Ca3Mg3CdSeO10 (space group R-3) | ML-r2SCAN+rVV10 | estimated energy gap 2.67 eV
ScTaO4 (space group I-4m2), H on O's site | an ML model of the study of a defect (r2SCAN, against HSE06's band edges) (remark: further charges may be stable) | mid-gap defect formation energy in the most favourable chemical-potential limit -0.52 eV
KNa5GaAs3 (space group C2/m) | ML-HSE06 | estimated energy gap 1.16 eV
cubic ordered Ga<sub>0.25</sub>Al<sub>0.75</sub>P (space group P-43m, no. 215) | ML-r2SCAN | heat of formation -0.67 eV per atom
monoclinic ordered Sc<sub>2</sub>Se<sub>0.5</sub>S<sub>2.5</sub> (space group C2/m, no. 12), point defect H<sub>i</sub> | ML-r2SCAN with HSE06 band edges (remark: further charges may be stable) | ε(+/0) − E<sub>v</sub> 0.93 eV
a-Ge<sub>0.39</sub>Te<sub>0.31</sub>As<sub>0.15</sub>Se<sub>0.15</sub> | ML-r2SCAN (remark: a learned potential made the glass) | total dielectric constant (electronic + ionic) 21.7
orthorhombic ScTaCuGe<sub>2</sub>Ru<sub>2</sub> (space group Cmcm, no. 63) | ML-r2SCAN (remark: without LO-TO splitting) | ω<sub>max</sub>(Γ) 296 cm-1
tetragonal BiCrSnO<sub>6</sub> (space group P4<sub>2</sub>nm, no. 102), point defect Sn<sub>Cr</sub> | ML-HSE06 (remark: further charges may be stable) | ε(0/-) − E<sub>v</sub> 1.93 eV
amorphous hafnium lanthanum oxynitride (La/(Hf+La) = 0.45, N/(N+O) = 0.06) | ML-r2SCAN (remark: a learned potential made the glass) | total dielectric constant (electronic + ionic) 22.4
Cl4AgCu3F12 (space group P-1) | ML-r2SCAN | heat of formation -1.29 eV per atom
interface of KNb<sub>0.5</sub>Ta<sub>0.5</sub>O<sub>3</sub> with CaSnO<sub>3</sub>, pseudomorphic on SrTiO<sub>3</sub>(001) | an ML model of a dielectric-dependent hybrid+SOC (remark: this method failed a lab check) | valence band discontinuity ΔE<sub>v</sub> (positive if higher in KTa<sub>0.5</sub>Nb<sub>0.5</sub>O<sub>3</sub>) 0.62 eV
orthorhombic Sc<sub>2</sub>AuAl<sub>3</sub> (space group Fmmm, no. 69) | ML-r2SCAN | heat of formation -0.62 eV per atom